Cu2In2Te3S [C2], Li_i center by an ML model of the study of a defect (r2SCAN+rVV10, against HSE06's band edges) (remark: further charges may be stable) → E_form (mid-gap Fermi level, growth conditions favoring the defect) 0.96 eV